Surrogate-model predictions

[ML-estimated r2SCAN+rVV10] trigonal La2O2S(0001) on tetragonal Ba2ZrO4(001): W_sep = 0.65 J m-2
[ML-estimated r2SCAN+rVV10] hexagonal La(0001) on orthorhombic SrSn(010): W_sep = 0.98 J m-2